Approximate values from a learned model (not first-principles results):

Crystal & Symmetry & System & Theory & Remark & Result \\
\hline
a-ZrO2 covered by Pt3Rh, with 2 O/nm² at the interface & - & - & ML-r2SCAN & a learned potential made the glass; this method failed a lab check & metal gate effective work function 5.4 eV \\
Rb2NaPaS4 (rubidium sodium protactinium sulfide) & P2/m & - & ML-GW (G0W0 from r²SCAN) & - & estimated E_g 3.4 eV \\
Ca2MgV2O8·2H2O & P-1 & oxygen self-interstitial & ML-r²SCAN with HSE06 band edges & further charges may be stable & transition level ε(+1/0) measured from the VBM 1.5 eV \\
Ga8Ge23Si13Se29S27 glass & - & - & ML-HSE06 & a learned potential made the glass & estimated E_g excluding tail states 2.4 eV \\
As30Sb44Se26 glass & - & - & ML-r²SCAN+rVV10 & a learned potential made the glass & gravimetric density 5.5 g/cm3 \\
bilayer SnPTe4 & - & - & ML-r²SCAN+rVV10 & this method failed a lab check & W_sep 0.32 J/m2 \\
CaBi6V4O20 & P-1 & interstitial H & ML-r²SCAN with HSE06 band edges & further charges may be stable & transition level ε(+1/0) measured from the VBM 2.8 eV \\
amorphous Zn64Hf26Co10 oxide & - & - & ML-r²SCAN+rVV10 & a learned potential made the glass & Young's modulus E 104 GPa \\
Na5CoO2Se & P4/mmm & at T = 300 K & ML-r2SCAN & - & k_L (no isotope scattering) 1.9 W/m-K \\
Sn0.25Ge0.75–Si heterointerface, (001) orientation, at the in-plane lattice constant of Ge & - & - & ML-HSE06+SOC & this method failed a lab check & conduction band offset E_c(Si) − E_c(Sn0.25Ge0.75) -0.7 eV \\
CoAl(110) on Nb2C(01−12) (anti-CdI2 structure) & - & - & ML-r²SCAN+rVV10 & this method failed a lab check & ideal work of separation 3.4 J/m2 \\
K4TcHg2H12Pd & P-1 & - & ML-r2SCAN & - & modulus of rigidity 7 GPa \\
Ir3Cr on amorphous HfO2 & - & - & ML-r2SCAN & a learned potential made the glass & work of separation W_sep without relaxation 2.3 J/m2 \\
amorphous Ni18Co47P17Al18 & - & - & ML-r2SCAN & a learned potential made the glass & formation energy per atom (E_form) -0.3 eV atom⁻¹ \\
RbP4N7 & Pnma & - & ML-r2SCAN & - & effective mass (holes) 2.2 m_0 \\
ordered Cd0.25Mg0.75O & Pmn21 & - & ML-r2SCAN & without LO-TO splitting & top zone-centre optical mode 587 cm⁻¹ \\
Mg2In9Ga & P4/mmm & - & ML-r²SCAN, quasi-harmonic to first order & - & mean linear thermal expansion coefficient at room temperature from r2SCAN 24 ppm/°C \\
amorphous Si0.8Al0.2O1.63N0.18 on monolayer WSe2 & - & - & ML-r²SCAN with hybrid band edges & a learned potential made the glass; this method failed a lab check & CBO (barrier for electrons) 2.0 eV \\
(Al2O3)0.492(SiO2)0.297(La2O3)0.07(HfO2)0.141 glass & - & - & ML-r2SCAN & a learned potential made the glass & low-frequency dielectric constant 10 \\
CrSb (10-10)/KZnF3 (110) interface & - & - & ML-r²SCAN+rVV10 with HSE06 band edges & this method failed a lab check & n-type Schottky barrier height 1.8 eV \\
LiBa2TcN4 & P21/m & interstitial N & ML-r²SCAN with HSE06 band edges & further charges may be stable & transition level ε(+1/0) measured from the VBM 1.4 eV \\
ZnSnSbP & Cc & - & ML-optB86b-vdW & - & estimated E_g 0.2 eV \\
CdS–Al0.8125Ga0.1875As0.5Sb0.5 heterointerface, (001) orientation, at the in-plane lattice constant of ZnSe0.3125Te0.6875 & - & - & ML-HSE06+SOC & this method failed a lab check & conduction band offset E_c(Al0.8125Ga0.1875As0.5Sb0.5) − E_c(CdS) 1.1 eV \\
KTcCl6 & R-3m & - & ML-r2SCAN & - & formation energy -1.2 eV atom⁻¹ \\
Al4As2PN & P-43m & - & ML-r2SCAN & - & optical permittivity ε_opt 7.9 \\
PtGa2/Si (111), with Ca segregated at the interface & - & - & ML-r²SCAN with HSE06 band edges & this method failed a lab check & n-type Schottky barrier height 0.6 eV \\
Ca4Ga24Se35O5 & Pc & - & ML-r²SCAN+rVV10 & - & estimated E_g 1.8 eV \\
K2Al6SnHg5Te16 & P-1 & - & ML-r²SCAN and r²SCAN+rVV10 & - & ε_s 15 \\
WSe2 monolayer with an a-Al0.5Zr0.5N1.17 overlayer & - & - & ML-r²SCAN with hybrid band edges & a learned potential made the glass; this method failed a lab check & CBO (barrier for electrons) 0.6 eV \\
strontium monoselenide (SrSe) & Fm-3m & selenium vacancy defect & ML-DD-RSH-CAM & further charges may be stable & transition level ε(+1/0) measured from the VBM 3.0 eV \\
Nb3Pt on 4H-SiC(000-1) & - & - & ML-r²SCAN with HSE06 band edges & this method failed a lab check & n-type Schottky barrier height 1.1 eV \\
Hf2Fe3Si (hafnium iron silicide) & P63/mmc & (10-10) surface & ML-r2SCAN & - & E_vac − E_F 4.0 eV \\